Estimated by a model fitted to DFT

compound; theory; remark; interface separation energy [J/m²]
Pd₂Si(112̄1) (P6̄2m) on Ti(101̄0) (P6₃/mmc); ML-r2SCAN+rVV10; -; 4.2
P63/mmc Ti(10-10) on Cmcm Nb2B3(010); ML-r2SCAN+rVV10; -; 4.5
Im-3m Fe(100) on P63/mmc InGaO3(11-20); ML-r2SCAN+rVV10; this method failed a lab check: work of separation; 2.1
P21/m HfTe3(001) on P63/mcm Mn5Ge3(10-10); ML-r2SCAN+rVV10; -; 1